Machine-learning estimates, not calculations

Pd7Se4 (110) on a CsAgO (100) substrate was studied in ML-predicted r2SCAN+rVV10 (remark: this method failed a lab check: work of separation), where its work of separation (WoS) equals 0.7 J/m².
I4/mmm WSi2(101) on Cmcm AgCuS(100) was studied in ML-predicted r2SCAN+rVV10 (remark: this method failed a lab check: work of separation), where its work of separation (WoS) equals 1.8 J/m².
Within ML-predicted r2SCAN+rVV10, Sb (0001) on a Na2Se (111) substrate (remark: this method failed a lab check: work of separation) is found to have a work of separation (WoS) of 0.2 J/m².
Within ML-predicted r2SCAN+rVV10, Fm-3m Au(100) on Pnma Mg2SiO4(101) (remark: this method failed a lab check: work of separation) is found to have a work of separation (WoS) of 1 J/m².
ScPtSb (110) on a Li3Sb (110) substrate was studied in ML-predicted r2SCAN+rVV10, where its work of separation (WoS) equals 1.8 J/m².
NbPd3 (112) on an In (001) substrate was studied in ML-predicted r2SCAN+rVV10, where its work of separation (WoS) equals 2.5 J/m².
P21/m Pt6Si5(001) on P63/mmc NbSe2(0001) was studied in ML-predicted r2SCAN+rVV10, where its work of separation (WoS) equals 1.7 J/m².
Within ML-predicted r2SCAN+rVV10, Fm-3m Pt(100) on P6/mmm TaB2(10-12) is found to have a work of separation (WoS) of 5.3 J/m².
In(101) on Ni2B(101) (CuAl2 structure) was studied in ML-predicted r2SCAN+rVV10 (remark: this method has passed no lab check, and failed one on pairs that react), where its interfacial cleavage energy equals 2.7 J/m².
Within ML-predicted r2SCAN+rVV10, MnBi (10-10) on a LuIr2 (110) substrate is found to have a work of separation (WoS) of 2.8 J/m².
Fm-3m Co2FeSi(110) on I41/amd TiO2(112) was studied in ML-predicted r2SCAN+rVV10 (remark: this method failed a lab check: work of separation), where its work of separation (WoS) equals 1 J/m².
Pm-3m LaZn(100) on Pnnm In4Se3(100) was studied in ML-predicted r2SCAN+rVV10 (remark: this method failed a lab check: work of separation), where its work of separation (WoS) equals 2.3 J/m².
FeCo (110) on an IrO2 (110) substrate was studied in ML-predicted r2SCAN+rVV10, where its work of separation (WoS) equals 3.1 J/m².
Pm-3m Ti3InN(100) on P63/mmc YCuO2(11-20) was studied in ML-predicted r2SCAN+rVV10 (remark: this method failed a lab check: work of separation), where its work of separation (WoS) equals 2.2 J/m².
HfSiS (001) on a Pt (100) substrate was studied in ML-predicted r2SCAN+rVV10, where its work of separation (WoS) equals 2.1 J/m².
Within ML-predicted r2SCAN+rVV10, Nb3Pt (111) on a CaAgAs (10-10) substrate (remark: this method failed a lab check: work of separation) is found to have a work of separation (WoS) of 3 J/m².